Predictions of a model fitted to DFT for possibly hypothetical materials (not calculations).

Q: What does ML-r2SCAN+rVV10 and HSE06 give for Gd2BaS4 [No. 62]?
A: The lattice contribution to the permittivity ε_latt is 9.0.

Q: What does ML-r²SCAN give for AgNaSb2Te2O12 [No. 4]?
A: The lattice contribution to the permittivity ε_latt is 6.1.